{"formula": "amorphous SiO2/HfO2 stack with an oxide layer whose cations are 50% barium and 50% zirconium", "xc": "ML-r²SCAN", "remark": "a learned potential made the glass; this method failed a lab check; the HfO2 is largely crystalline", "threshold shift [V]": -0.860}
{"formula": "BiAlO3(11-20) [R3c]/La2O3(110) [Ia-3] interface", "xc": "ML-r2SCAN+rVV10 with HSE06 band edges", "valence offset (film less substrate) [eV]": -0.08}
{"formula": "amorphous Si46Sc39Mg15 oxynitride with 35% N", "xc": "ML-r²SCAN", "remark": "a learned potential made the glass", "formation energy [eV/atom]": -2.52}
{"formula": "V2O5(001) [P21/m]/Ca4Sb2O(001) [I4/mmm] interface", "xc": "ML-r2SCAN+rVV10 with HSE06 band edges", "valence offset (film less substrate) [eV]": -2.67}
{"formula": "AuSn on InAlP2(001)", "xc": "ML-r²SCAN", "interface energy [J/m²]": 0.62}
{"formula": "In0.3125Ga0.6875As0.5625Sb0.4375/In0.75Ga0.25As0.375P0.625 on Al0.375Ga0.625P(001)", "xc": "ML-HSE06 with spin–orbit coupling", "remark": "this method failed a lab check", "hole barrier from the first layer into the second [eV]": 0.86}
{"formula": "Y6Fe2Ir", "sg": "#71", "xc": "ML-r²SCAN", "plasma frequency [eV]": 1.57}
{"formula": "YHf6ZrN3", "sg": "#1", "case": "neutral missing N atom (v_N), under nitrogen-rich conditions", "xc": "ML-r²SCAN", "formation energy [eV]": 4.20}
{"formula": "Ba(110)/Al-ended AlB2(10−14) interface", "xc": "ML-r2SCAN+rVV10", "remark": "this method failed a lab check", "work of separation [J/m²]": 1.78}
{"formula": "RbNaBeCl4", "sg": "#11", "xc": "ML-r2SCAN+rVV10", "estimated band gap [eV]": 6.16}
{"formula": "In0.5Ga0.5P–Al0.0625Ga0.9375As heterointerface, strained to GaAs (001)", "xc": "ML-HSE06 with spin–orbit coupling", "remark": "this method failed a lab check", "electron barrier from the first layer into the second [eV]": -0.14}
{"formula": "SnS2(0001) [P-3m1] covered by Mo2N(001) [I41/amd]", "xc": "ML-r2SCAN+rVV10 with HSE06 band edges", "remark": "this method failed a lab check", "electron barrier [eV]": 0.57}
{"formula": "Rb2Zn4O", "sg": "P-6m2", "xc": "ML-r²SCAN", "estimated band gap [eV]": 0.00}
{"formula": "Mg2ZnS3", "sg": "#9", "case": "P-for-S substitution (P_S)", "xc": "ML-r2SCAN with HSE06 band edges", "remark": "further charges may be stable", "transition level above valence band (+1/0) [eV]": 0.92}
{"formula": "TaVGe", "sg": "#189", "case": "(10-10) surface plane", "xc": "ML-r²SCAN", "adsorption energy of H by r2SCAN [eV]": -1.24}
{"formula": "Al2SnSbPd12", "sg": "Immm", "xc": "ML-r²SCAN", "plasma frequency [eV]": 3.61}
{"formula": "Pnma CaTiO3(010) on I4/mcm SrS2(112)", "xc": "ML-r2SCAN+rVV10 with HSE06 band edges", "valence offset (film less substrate) [eV]": -3.10}
{"formula": "KBe2TbF8", "sg": "#166", "xc": "ML-r²SCAN", "hole mass [m_e]": 12.4}
{"formula": "Mg2Zn2TeSe3", "sg": "C2", "xc": "ML-HSEsol", "remark": "without LO-TO splitting", "highest zone-center phonon frequency [cm⁻¹]": 291}
{"formula": "Mo2VO6", "sg": "P42/mnm", "xc": "ML-r2SCAN+U", "shear modulus [GPa]": 106}
{"formula": "amorphous B50Hf38Zr12 oxide", "xc": "ML-r²SCAN", "remark": "a learned potential made the glass", "static dielectric constant": 11.3}
{"formula": "Mg8Cd8O15Se", "sg": "P1", "case": "at 300 K", "xc": "ML-r²SCAN", "isotopically pure lattice thermal conductivity [W/(m K)]": 5.9}
{"formula": "AlN–In0.0625Al0.375Ga0.5625N heterointerface, strained to In0.0625Al0.9375N (10−10)", "xc": "ML-HSE06 with spin–orbit coupling", "remark": "this method failed a lab check", "electron barrier from the first layer into the second [eV]": -1.07}
{"formula": "WB/Ga2AsP(110) Schottky contact", "xc": "ML-r²SCAN", "interface energy [J/m²]": 1.85}
{"formula": "K(110)/BaSO4(100) interface", "xc": "ML-r2SCAN+rVV10 with HSE06 band edges", "electron barrier [eV]": 1.65}
{"formula": "RbGe2POsPt3", "sg": "P-4m2", "case": "(113) surface", "xc": "ML-r2SCAN+rVV10", "work function [eV]": 3.91}
{"formula": "non-crystalline silicon indium tin zirconium oxide (Si0.38In0.23Sn0.2Zr0.19O1.885)", "xc": "ML-r2SCAN+rVV10", "remark": "a learned potential made the glass", "formation energy [eV/atom]": -2.56}
{"formula": "Ba4Sb2O", "sg": "P21/m", "xc": "ML-r2SCAN+rVV10", "mean electron effective mass [electron masses]": 0.43}
{"formula": "non-crystalline hafnium tantalum yttrium lanthanum oxide (Hf0.48Ta0.28Y0.18La0.06O2.02)", "xc": "ML-r²SCAN", "remark": "a learned potential made the glass", "static dielectric constant": 19.7}
{"formula": "SnO(001) [P4/nmm]/Ge2As2Te5(0001) [P-3m1] interface", "xc": "ML-r2SCAN+rVV10 with HSE06 band edges", "valence offset (film less substrate) [eV]": 0.22}
{"formula": "Td-WTe2/single-layer GeS contact", "xc": "ML-r2SCAN+rVV10 with HSE06 band edges", "remark": "this method failed a lab check", "electron barrier [eV]": 1.58}
{"formula": "SrPd3Bi3", "sg": "#176", "xc": "ML-r²SCAN", "plasma frequency [eV]": 2.95}